Predictions of a model fitted to DFT (not calculations):

Ag vacancy in CaAg2SiS4 (I222) was studied in ML-DD-RSH-CAM (remark: further charges may be stable), where its transition level above valence band (0/-1) equals 0.03 eV. Within ML-DFT-HSE06, nitrogen at the oxygen position in Y₃GaO₆ (P1̄) (remark: further charges may be stable) is found to have a transition level above valence band (0/-1) of 2.19 eV.